Surrogate-model predictions for real and hypothetical materials.

| Compound | Functional | Remark | Electron barrier from the first layer into the second [eV] |
|---|---|---|---|
| AgTaO3/PbSnO3 on PrScO3(001) | an ML model of a dielectric-dependent hybrid+SOC | this method failed a lab check | -0.2 |
| PbTiO3/BiScO3 on LaScO3(001) | an ML model of a dielectric-dependent hybrid+SOC | this method failed a lab check | 0.9 |
| BaGeO₃/PbHf₀.₂₅Ti₀.₇₅O₃ grown on SrTiO₃(001) | an ML model of a dielectric-dependent hybrid+SOC | this method failed a lab check | 1.6 |
| β-Al₁.₅Ga₀.₅O₃/β-Al₀.₅In₀.₂₅Ga₁.₂₅O₃ grown on β-Al₁.₅Ga₀.₅O₃(001) | an ML model of a dielectric-dependent hybrid+SOC | this method failed a lab check | -1.3 |
| KTa₀.₂₅Nb₀.₇₅O₃/AgTaO₃ grown on LaScO₃(001) | an ML model of a dielectric-dependent hybrid+SOC | this method failed a lab check | 0.7 |
| β-In₀.₂₅Ga₁.₇₅O₃/β-Al₀.₇₅In₀.₅Ga₀.₇₅O₃ grown on β-Ga₂O₃(010) | an ML model of a dielectric-dependent hybrid+SOC | this method failed a lab check | 0.2 |
| Ba₀.₅Pb₀.₅Ti₀.₅Ge₀.₅O₃/BaHf₀.₇₅Sn₀.₂₅O₃ grown on PrScO₃(001) | an ML model of a dielectric-dependent hybrid+SOC | this method failed a lab check | 1.8 |
| β-Al₀.₅In₀.₂₅Ga₁.₂₅O₃/β-Al₁.₅Ga₀.₅O₃ grown on β-Al₀.₅Ga₁.₅O₃(001) | an ML model of a dielectric-dependent hybrid+SOC | this method failed a lab check | 1.1 |
| SrSnO₃/SrSnO₃ grown on Ba₀.₅Ca₀.₅HfO₃(001) | an ML model of a dielectric-dependent hybrid+SOC | this method failed a lab check | 0.0 |
| β-Al0.75In0.5Ga0.75O3/β-Al1.25In0.5Ga0.25O3 on β-Al0.5In0.5GaO3(001) | an ML model of a dielectric-dependent hybrid+SOC | this method failed a lab check | 0.4 |
| KNbO₃/Ba₀.₅Pb₀.₅HfO₃ grown on PbHfO₃(001) | an ML model of a dielectric-dependent hybrid+SOC | this method failed a lab check | 1.8 |
| BaSnO₃/LaScO₃ grown on GdScO₃(001) | an ML model of a dielectric-dependent hybrid+SOC | this method failed a lab check | 3.3 |
| SrHf₀.₅Ge₀.₅O₃/NaSbO₃ grown on PrScO₃(001) | an ML model of a dielectric-dependent hybrid+SOC | this method failed a lab check | -4.0 |
| β-Al₀.₇₅Ga₁.₂₅O₃/β-Al₀.₅In₀.₅GaO₃ grown on β-AlGaO₃(−201) | an ML model of a dielectric-dependent hybrid+SOC | this method failed a lab check | -0.6 |
| LaInO₃/Ba₀.₅Sr₀.₅HfO₃ grown on BiLuO₃(001) | an ML model of a dielectric-dependent hybrid+SOC | this method failed a lab check | 0.6 |
| PbZr₀.₂₅Ti₀.₇₅O₃/Sr₀.₅Pb₀.₅ZrO₃ grown on NdScO₃(001) | an ML model of a dielectric-dependent hybrid+SOC | this method failed a lab check | 1.7 |
| β-Al₀.₂₅Ga₁.₇₅O₃/β-Al₁.₂₅In₀.₂₅Ga₀.₅O₃ grown on β-Al₀.₅Ga₁.₅O₃(−201) | an ML model of a dielectric-dependent hybrid+SOC | this method failed a lab check | 0.6 |
| LaSc₀.₂₅In₀.₇₅O₃/Ba₀.₅Pb₀.₅Zr₀.₅Sn₀.₅O₃ grown on LaSc₀.₂₅In₀.₇₅O₃(001) | an ML model of a dielectric-dependent hybrid+SOC | this method failed a lab check | -0.8 |
| KTa₀.₇₅Nb₀.₂₅O₃/BaSnO₃ grown on SrTiO₃(001) | an ML model of a dielectric-dependent hybrid+SOC | this method failed a lab check | 0.0 |
| K₀.₅Na₀.₅TaO₃/Ba₀.₅Sr₀.₅ZrO₃ grown on BaSnO₃(001) | an ML model of a dielectric-dependent hybrid+SOC | this method failed a lab check | 1.5 |
| LaGaO₃/SrZr₀.₅Sn₀.₅O₃ grown on SrHf₀.₇₅Ti₀.₂₅O₃(001) | an ML model of a dielectric-dependent hybrid+SOC | this method failed a lab check | 0.8 |
| KTa₀.₅Nb₀.₅O₃/CaSnO₃ grown on LaAl₀.₇₅Ga₀.₂₅O₃(001) | an ML model of a dielectric-dependent hybrid+SOC | this method failed a lab check | 1.4 |
| β-In₀.₂₅Ga₁.₇₅O₃/β-Al₁.₂₅In₀.₂₅Ga₀.₅O₃ grown on β-Al₀.₇₅In₀.₅Ga₀.₇₅O₃(010) | an ML model of a dielectric-dependent hybrid+SOC | this method failed a lab check | 0.9 |
| Ca₀.₅Pb₀.₅ZrO₃/Ba₀.₅Sr₀.₅Zr₀.₇₅Hf₀.₂₅O₃ grown on BaSnO₃(001) | an ML model of a dielectric-dependent hybrid+SOC | this method failed a lab check | -0.1 |